Surrogate-model predictions

| formula | theory | remark | interfacial work of separation [J m-2] |
|---|---|---|---|
| TaAs₂(201̄)/RbDyO₂(101̄1) stack | ML-estimated r²SCAN+rVV10 | this method failed a lab check: work of separation | 0.71 |
| Ga₂AsP(100) [zincblende (110)]/Mg₂Sn(110) stack | ML-estimated r²SCAN+rVV10 | - | 0.92 |
| Lu(0001)/Nb₆C₅(111̄) stack | ML-estimated r²SCAN+rVV10 | - | 3.96 |
| LaPt₂(110)/CoAl(110) stack | ML-estimated r²SCAN+rVV10 | - | 3.25 |
| Ta₂Se(001)/PtS(101) stack | ML-estimated r²SCAN+rVV10 | this method failed a lab check: work of separation | 0.72 |
| Rh(111)/ReO₃(110) (rhenium trioxide structure) | ML-estimated r²SCAN+rVV10 | this method has passed no lab check, and failed one on pairs that react | 0.88 |
| Ti₅Se₄(100)/Cu(110) stack | ML-estimated r²SCAN+rVV10 | - | 1.13 |
| PaIr₃(111)/Ta₂Si(112) stack | ML-estimated r²SCAN+rVV10 | - | 4.64 |
| Fm-3m Ir(111) on P63/mmc SrCuAs(10-10) | ML-estimated r²SCAN+rVV10 | this method failed a lab check: work of separation | 2.01 |
| MgB₂(101̄0)/HoTl(111) stack | ML-estimated r²SCAN+rVV10 | - | 2.98 |
| Au(111)/ZrC(110) (rock salt structure) | ML-estimated r²SCAN+rVV10 | this method has passed no lab check, and failed one on pairs that react | 2.97 |
| In(101)/TiSi₂(010) (Fddd) stack | ML-estimated r²SCAN+rVV10 | - | 1.51 |